compound  space group  theory  E$_{form}$ [eV per atom]
Au$_4$SSe$_5$  P1, no. 1  ML-r2SCAN  -0.03